1. Cs2AgGaP2 in Ibam: ML-DFT-r2SCAN clamped-ion permittivity ε∞ computed with the r2SCAN functional 7.52